Estimates, from a fitted model

Each compound, then its ML-estimated fundamental gap [eV]
Na0.95Rb0.05In3Se5 2.16
BaY0.5Ho1.5O4 5.08
Sc0.3In0.7Te 0.30
LaMgAsS 1.62
V2CrO6 [P42/mnm] 0.85
Li4Hf2.1Ti0.9Se14 1.28
NaYPFO4 7.42
NiO3 1.17
K0.72Na0.28AsSe2 1.92
cubic Cd0.94Y0.06O [Fm-3m, cubic] 2.78
Li0.2Cs0.8Nb3Bi4O12 3.07
Ba2SnSe2S2 2.25
H4Se3 2.60
Ba4Bi6O13 2.69
Ba3In2P4 1.34
Ba0.4Cd3.6GeSe6Co0.005 1.91